crystal, space group, theory, imaginary dielectric function ε_2 (interband only) at 1.5 eV
ScGaO, R-3, ML-r2SCAN, 17
CeZr3CdSi3Ni10, #1, ML-r2SCAN, 31